Surrogate-model predictions

## 2H-WSe₂ [P6₃/mmc], Si_Se-Mg_W associate
ML-HSE06 results
remark: shallow levels aren't counted
acceptor ionization energy (0/−1): 0.81 eV

## diamond cubic Si [Fd-3m], C on Si's site next to interstitial Mn
ML-estimated HSE06 results
remark: shallow levels aren't counted
double donor level (+2/+1) above E_v: 0.25 eV